Estimates, from a fitted model

# ML-estimated band gap energy [eV]
NdV₂SbO₈ = 2.0
TiCr₄Ni₄O₁₂ = 2.3
Pb₀.₁₃Sn₀.₈₇Te = 0.12
Pr2Sb4O13 = 3.8
Sr₃.₅₇Tb₀.₄₃Bi₃ = 0.37
Sr3BiAs0.3P2.7O12 = 4.0
Sn₀.₃Bi₃Ge₂.₇O₁₀.₅ = 3.6
Nd₈Ti₂SiSe₈O₁₀ = 0.9